Properties predicted by machine learning for possibly hypothetical materials (not first-principles results):

| compound | method | remark | work of separation [J/m²] |
|---|---|---|---|
| bilayer RhNiTe4 | ML-r2SCAN+rVV10 | this method failed a lab check | 0.743 |
| bilayer V2Te2O7F2 | ML-r2SCAN+rVV10 | this method failed a lab check | 0.795 |
| MoCoSO6 bilayer | ML-r2SCAN+rVV10 | this method failed a lab check | 0.427 |
| SrBi2O4 bilayer | ML-r2SCAN+rVV10 | this method failed a lab check | 0.353 |
| AgI bilayer | ML-r2SCAN+rVV10 | this method failed a lab check | 0.240 |
| bilayer Td-NbTe2 | ML-r2SCAN+rVV10 | this method failed a lab check | 0.453 |
| bilayer NbIrTe2 | ML-r2SCAN+rVV10 | this method failed a lab check | 0.408 |
| VOBr2 bilayer | ML-r2SCAN+rVV10 | this method failed a lab check | 0.235 |
| CuTe2Br bilayer | ML-r2SCAN+rVV10 | this method failed a lab check | 0.314 |
| NaNbI6 bilayer | ML-r2SCAN+rVV10 | this method failed a lab check | 0.233 |
| PbAs2Se4 bilayer | ML-r2SCAN+rVV10 | this method failed a lab check | 0.323 |
| BL NiI2 (SG #166) | ML-r2SCAN+rVV10 | this method failed a lab check | 0.228 |